Estimates, from a fitted model

For each compound: ML-estimated band-gap energy [electronvolts]; ML-estimated thermal conductivity [W/(m K)]; ML-estimated Debye temperature [K]; ML-estimated volume per atom [Å³ per atom]
BiI₀.₂Br₀.₈ 0.24 0.60 108 35.0
SbTeCl 1.4 1.17 163 30.3
Mn(HTeO3)2 3.4 1.23 277 13.01
Li₂Al₀.₁₆In₁.₈₄SiSe₆ 2.7 1.46 221 25.0
ZnTe0.68Se0.32 2.2 5.9 240 26.1
Ag₀.₉Li₀.₁Zn₂AlSe₄ 2.5 1.31 242 23.3
As0.3P0.7 0.18 13.7 272 20.3
TlYSe₂ 1.5 1.19 194 28.5
Co₃Ge₀.₀₉In₁.₉₁S₂ 0.45 2.46 344 15.90
Cs₂CoSbP₃S₈ 2.1 0.86 184 26.5
Al₀.₆In₀.₄As₀.₁₇₃Sb₀.₈₂₇ 1.2 3.89 256 29.6
GeSb 0.63 17.5 218 26.3
Ge0.99Sn0.01As 0.9 9.4 251 22.8
K₂Cd₀.₂₃Hg₀.₇₇I₄ 2.8 0.374 93.9 42.7
Fe₀.₀₅₁Mn₀.₁₁₉ZrSe₂ 0.74 2.41 231 24.1
P3SbO7 4.5 2.75 307 15.00
Cs₄YbZn₂Br₁₁ 3.2 0.501 122 36.0
NaSb(AsSe₃)₂ 1.4 0.65 167 26.3
LaCd₄B₃O₁₀ 3.7 2.14 355 12.29
Hg₀.₀₉TeZn₀.₉₁ 1.8 2.98 212 28.5
Si0.7Ge0.3As 1.1 10.7 278 22.5
Cd₃Sb₁.₉₉Te₀.₀₁ 0.33 0.93 147 28.4
Al1.8In0.2S3 3.5 1.79 398 19.50
CsK₂SbS₄ 2.9 0.81 161 31.9
Cs₂DyCu₃Se₄ 1.8 0.67 196 25.6
I₃N 1.6 1.11 102 36.8
SrNd₂TaNO₅ 2.7 1.74 393 14.26
Ba₀.₁Pb₀.₉SbO₂I 2.6 0.71 172 22.7
Ba₃Tb₄S₉ 2.7 1.35 261 26.8
AgP0.8V0.2O3 2.4 1.04 293 12.67
Mg₃Sb₀.₅₉Bi₁.₄₁ 0.15 1.22 186 27.2
Cs₂K₅Cd₄As₅ 0.64 0.96 186 32.0